{"formula": "Y2Mo2O9", "sg": "Ibca", "xc": "ML-r2SCAN", "phonon free energy at 600 K [meV atom⁻¹]": -47}
{"formula": "PdPbS", "sg": "P213", "xc": "ML-r2SCAN", "phonon free energy at 600 K [meV atom⁻¹]": -177}
{"formula": "HgNpK6Te2O11", "sg": "P-1, No. 2", "xc": "ML-r2SCAN", "phonon free energy at 600 K [meV atom⁻¹]": -112}
{"formula": "Cu4GeP10", "sg": "R3m, No. 160", "xc": "ML-r2SCAN", "phonon free energy at 600 K [meV atom⁻¹]": -94}
{"formula": "Th3Co2Si3", "sg": "Cmcm", "xc": "ML-r2SCAN", "phonon free energy at 600 K [meV atom⁻¹]": -157}
{"formula": "FeMgY4O8", "sg": "P21/c, No. 14", "xc": "ML-r2SCAN", "phonon free energy at 600 K [meV atom⁻¹]": -59}
{"formula": "GaAlSb2", "sg": "P-4m2", "xc": "ML-r2SCAN+rVV10", "phonon free energy at 600 K [meV atom⁻¹]": -164}
{"formula": "BiAlPt2Zr2", "sg": "R3m, No. 160", "xc": "ML-r2SCAN", "phonon free energy at 600 K [meV atom⁻¹]": -167}